Compound & Space group & Case & Method & Remark & Result \\
\hline
ScGa5O4 & P2/m & - & ML-r²SCAN & - & E_f -1.78 eV atom⁻¹ \\
TbReC4 & Pbam & - & ML-r²SCAN & - & shear elastic modulus 137 GPa \\
CsPt₇ & Fm3̄m, cubic & - & ML-LDA & - & B0 166 GPa \\
amorphous S51Al35Y14 oxynitride with 16% N & - & - & ML-HSE06 & a learned potential made the glass & predicted band gap (tail states included) 4.73 eV \\
(011) SmPdGa surface & Pnma, orthorhombic & - & ML-r²SCAN & - & E_surf 1.19 J m-2 \\
amorphous Hf86Mo14 oxide & - & - & ML-r²SCAN+rVV10 & a learned potential made the glass & formation energy E_f -3.48 eV atom⁻¹ \\
Nb6Cr4Si7Ru12 & P6222 & - & ML-r²SCAN & - & room-temperature resistivity 136 μΩ-cm \\
amorphous SiO2/HfO2 with an oxide layer of 75% Ce and 25% Ti & - & - & ML-r²SCAN & a learned potential made the glass; this method failed a lab check; the HfO2 is largely crystalline & shift in threshold voltage -0.449 V \\
(010) Ba₂InGaSe₅ surface & Cmc2₁, orthorhombic & from the bulk band edges & ML-r²SCAN+rVV10 & - & ionisation energy 6.08 eV \\
amorphous Sb55Fe45 & - & - & ML-r²SCAN+rVV10 & a learned potential made the glass & formation energy E_f 0.23 eV atom⁻¹ \\
amorphous Te74Ta15Si11 oxide & - & - & ML-r²SCAN with HSE06's shift & a learned potential made the glass; this method failed a lab check & predicted Tauc gap energy ET 3.70 eV \\
ScInTe₃ & Cmc2₁, orthorhombic & antisite tellurium on the scandium sublattice & ML-r²SCAN+rVV10 with HSE06 band edges & further charges may be stable & (0/+1) defect level above the top of the valence band 0.32 eV \\
BaMg2N2 & C2/m & (100) surface & ML-r²SCAN & - & ionisation energy 1.71 eV \\
AgGa₃As₂Se₂ & P4̄m2, tetragonal & antimony substitutional on arsenic, in the growth that favours it most & ML-r²SCAN with HSE06 band edges & further charges may be stable & defect formation energy with EF halfway between the VBM and CBM 0.22 eV \\
B₂₉.₉Ge₄.₆Te₃.₈O₆₁.₇ glass & - & - & ML-r²SCAN+rVV10 & a learned potential made the glass & formation energy E_f -2.27 eV atom⁻¹ \\
HfIr₄Au₃ & P4/mmm, tetragonal & - & ML-r²SCAN & - & shear elastic modulus 77 GPa \\